A fitted model's guesses for possibly hypothetical materials (not simulated directly)

With ML-r2SCAN+rVV10 with HSE06 band edges, we obtain for hexagonal Nb₂AlC(0001)/cubic LiBr(100), fit 2 (remark: this method failed a lab check) an n-type Schottky barrier height of 1.8 eV.
With ML-hybrid DFT (HSE06), we obtain for silicon-arsenic-tellurium glass (11 at.% Si, 10 at.% As and 79 at.% Te) (remark: a learned potential made the glass) an estimated energy gap excluding band tails of 1.3 eV.